Task: estimate the ML-r2SCAN+U result for In2UCl6 (P-3m1).
Answer: hole density-of-states effective mass 5 m0

Q: What does ML-DFT (r2SCAN) give for Hf5Al (P-62m)?
A: The second-order elastic constant C13 is 70 GPa.